Machine-learning estimates, not calculations

Task: estimate the ML-predicted HSE06 hybrid DFT result for the complex formed by a substitutional Br impurity at the O site and a substitutional Mo impurity at the Hf site (Br_O–Mo_Hf) in monoclinic HfO2 (remark: shallow levels aren't counted).
Answer: acceptor level (0/−) above E_v 5.05 eV